Provenance: each value below was estimated by a machine-learned model emulating the named method, and none was calculated or measured. Some random noise has been added.

If you need the interfacial segregation energy (energy at the preferred interface site, taking the semiconductor interior as zero) for Sn on the Si sublattice at the interface of Cd on Si(111) (remark: an idealized interface), ML-estimated r²SCAN gives about -0.4 eV.
The ML-estimated r²SCAN prediction for the segregation energy (energy change on moving the dopant from inside the semiconductor to its most stable interface site) of the F interstitial located at the Si(110)/CoSi boundary (remark: an idealized interface) is about -1.81 eV.
For the interfacial work of separation for La(111) in contact with TiN(001) across an interface containing 7.3e14 N atoms per square centimetre (remark: not checked against measurements), the ML-estimated r²SCAN value is 0.4 J/m2.
Question: For Sn(100) on Ti-terminated Ti5Si3(0001) with Ti at an areal density of 13.9 nm^-2 between them (remark: not checked against measurements), what is the separation energy per unit area (after relaxation, impurity kept on the side that minimizes the energy) in ML-estimated r²SCAN? Answer: 2.4 J/m2.
Based on ML-estimated r²SCAN, the work of separation (relaxed, with the impurity staying on whichever surface gives the lower energy) for the interface between NiAl(110) and MoB(110) containing 8.1 Cl atoms per square nanometre (remark: not checked against measurements) is estimated at about 0.4 J/m2.
In the case of the Si$_{\mathrm{O}}$-Li$_{\mathrm{i}}$ complex in ceria (CeO$_2$), the complex binding energy (positive = bound) for neutral pair from neutral constituents from ML-estimated HSE is 1.8 eV.
At the ML-estimated r2SCAN+rVV10 level, the work of separation (relaxed, with the impurity staying on whichever surface gives the lower energy) for HfC(001) covered first with N at an areal density of 7.5 nm^-2 and then with Ta(110) (remark: this method has passed no lab check, and failed one on pairs that react) is 2.2 J/m2.
With ML-estimated HSE, the pairing energy (neutral defects, energy released on pairing) for an iron–selenium defect pair (Fe_i–Se_O) in antiferrodistortive strontium titanium oxide is 0.3 eV.
